According to ML-DFT (r2SCAN), Zr7ScTi7Al3Fe28Pt4 [Pm] has a K of 142 GPa.
At the ML-DFT (r2SCAN) level, CoTaTi [Fmmm, no. 69] shows a K of 185 GPa.
According to ML-DFT (r2SCAN), Au2Ca7Pt2 [Imm2, no. 44] has a K of 43 GPa.
At the ML-DFT (r2SCAN) level, Hf3MnB7 [Cmcm] shows a K of 250 GPa.
At the ML-DFT (r2SCAN) level, Pt6Cu5Si [Immm] shows a K of 219 GPa.
At the ML-DFT (r2SCAN) level, As3O9Ru [P-1, no. 2] shows a K of 34 GPa.
According to ML-r2SCAN+rVV10, SbSe6Y3 [Cmc21, no. 36] has a K of 51 GPa.
At the ML-DFT (r2SCAN) level, Au2IrMn3 [P4/mmm, no. 123] shows a K of 146 GPa.
According to ML-DFT (r2SCAN), Co2TiS4 [C2/m] has a K of 84 GPa.
At the ML-DFT (r2SCAN) level, BiHf2P [P63/mmc, no. 194] shows a K of 119 GPa.
At the ML-DFT (r2SCAN) level, Y2Mn2Si2B [C2/m] shows a K of 97 GPa.
According to ML-r2SCAN+U, Cl3FeNi8O32Ta8 [C2/c, no. 15] has a K of 141 GPa.